Estimated by a model fitted to DFT

4H-SiC [P63mc], B on C's site next to Sn on C's site by surrogate HSE06 => pairing energy for B$_{\mathrm{C}}^{0}$ + Sn$_{\mathrm{C}}^{2+}$ -> (B$_{\mathrm{C}}$-Sn$_{\mathrm{C}}$)$^{2+}$ (> 0 is attractive) 1.43 eV
monoclinic hafnium oxide, defect pair of a Li dopant on a Hf site and a S dopant on an O site (Li$_{\mathrm{Hf}}$–S$_{\mathrm{O}}$) by ML-estimated HSE06 (remark: shallow levels aren't counted) => ε(+/3+) − E$_{v}$ 1.88 eV